Formula	Space group	Case	Method	Remark	Result
junction between K0.5Ag0.5NbO3 and Y0.5Bi0.5ScO3 (substrate: NdScO3(001))	-	-	an ML model of a dielectric-dependent hybrid + spin-orbit coupling	this method failed a lab check	conduction band offset of Y0.5Bi0.5ScO3 with respect to K0.5Ag0.5NbO3 2.0 eV
NiSi2 (111) [Fm-3m]/BaMg2As2 (0001) [P-3m1] interface, lattice match 2	-	-	ML-r²SCAN+rVV10 with HSE06 band edges	this method failed a lab check	Schottky barrier height for electrons 0.5 eV
NaCuInF6	C2/c	(001) surface, from the bulk band edges	ML-DFT-r2SCAN	-	VBM depth below vacuum 6.6 eV
CeO2	Fm-3m	interstitial H, in the growth that favours it most	ML-r²SCAN with HSE06 band edges	further charges may be stable	defect formation energy E^f for a mid-gap Fermi level 0.6 eV
crystalline CdNb/amorphous ZrO2	-	-	ML-DFT-r2SCAN	a learned potential made the glass; this method failed a lab check	gate electrode EWF 3.7 eV
V3W4Mo2	P-3m1, #164	-	ML-DFT-r2SCAN	-	plasma energy ħω_p 6.1 eV
Zn3Mn2W2O12	P1	-	ML-r²SCAN+U, with HSE06's ε∞	-	static ε_r 19
YSi/AlGaN2 (0001)	-	-	ML-r²SCAN with HSE06 band edges	this method failed a lab check	Schottky barrier height for electrons 0.8 eV
amorphous Ge42As40Li18 oxide	-	-	ML-DFT-r2SCAN	a learned potential made the glass	total dielectric constant (electronic + ionic) 8
rubidium metatitanate (Rb2TiO3)	C2/m, #12	-	ML-DFT-r2SCAN	without LO-TO splitting	maximum zone-center phonon frequency (no LO-TO splitting) 820 1/cm
amorphous SiO2/HfO2 with an oxide layer of 75% Ga and 25% Sn	-	-	ML-DFT-r2SCAN	a learned potential made the glass; this method failed a lab check; the HfO2 is largely crystalline	shift in threshold voltage 0.08 V
La4Ru2Au5	P2/m, #10	-	ML-DFT-r2SCAN	-	plasma energy ħω_p 2.8 eV
(111) Rh3In7 surface	Im-3m, #229	-	ML-DFT-r2SCAN	-	γ_surf 0.9 J m-2
β-Al1.25In0.25Ga0.5O3/β-Al0.25Ga1.75O3 on β-Ga2O3(001)	-	-	an ML model of a dielectric-dependent hybrid + spin-orbit coupling	this method failed a lab check	valence band offset of β-Al1.25In0.25Ga0.5O3 with respect to β-Al0.25Ga1.75O3 -0.2 eV
a-Si0.85Ti0.15O1.22N0.52	-	-	ML-DFT-r2SCAN	a learned potential made the glass	estimated band gap including tail states 2.0 eV
NaRhS2	R-3m, #166	Mn-on-Rh substitution	ML-r²SCAN with HSE06 band edges	further charges may be stable	charge-state transition level (0/−1) referenced to the VBM 1.3 eV